Learned estimates of DFT results for real and hypothetical materials (not simulated directly):

ML-r2SCAN+rVV10 gives a-Al26.5Sr16.9O56.6 (remark: a learned potential made the glass) a density of 3.6 g/cm³.
ML-r2SCAN+rVV10 gives amorphous Co79Te21 oxide (remark: a learned potential made the glass) a density of 5.5 g/cm³.
ML-r2SCAN+rVV10 gives a-Si31.6Mg10O29.2N29.2 (remark: a learned potential made the glass) a density of 2.8 g/cm³.
ML-DFT (r2SCAN) predicts that FeWNbP amorphous alloy (atomic ratio Fe:W:Nb:P = 49:10:6:35) (remark: a learned potential made the glass) has a density of 8.1 g/cm³.
ML-r2SCAN+rVV10 predicts that a-Al15.7Ta10.6Hf7.9O65.8 (remark: a learned potential made the glass) has a density of 6.6 g/cm³.
ML-r2SCAN+rVV10 predicts that amorphous Nb57Hf25Pd18 oxide (remark: a learned potential made the glass) has a density of 5.7 g/cm³.
ML-r2SCAN+rVV10 predicts that a-Si26.4Ti5.8Zn1.7O66.1 (remark: a learned potential made the glass) has a density of 2.5 g/cm³.
ML-DFT (r2SCAN) gives CoFeBP amorphous alloy (atomic ratio Co:Fe:B:P = 47:33:17:3) (remark: a learned potential made the glass) a density of 7.9 g/cm³.
ML-DFT (r2SCAN) gives MoAl amorphous alloy (atomic ratio Mo:Al = 62:38) (remark: a learned potential made the glass) a density of 7.5 g/cm³.
ML-r2SCAN+rVV10 gives a-Zn25Sn10.8Ge5.8O58.3 (remark: a learned potential made the glass) a density of 5.8 g/cm³.
ML-r2SCAN+rVV10 predicts that amorphous Si67Al28Ta5 oxynitride with 56% N (remark: a learned potential made the glass) has a density of 3.3 g/cm³.
ML-r2SCAN+rVV10 predicts that amorphous As41Ge26S33 (remark: a learned potential made the glass) has a density of 3.9 g/cm³.